{"formula": "NbSi2(10-10) contact on Rb2PbCl6(110)", "xc": "ML-r2SCAN+rVV10 with HSE06 band edges", "remark": "this method failed a lab check", "n-type barrier height [eV]": -0.23}
{"formula": "Cmcm ZrSi2(010) on Fd-3m ZnGa2O4(100)", "xc": "ML-r2SCAN+rVV10 with HSE06 band edges", "remark": "this method failed a lab check", "n-type barrier height [eV]": 0.51}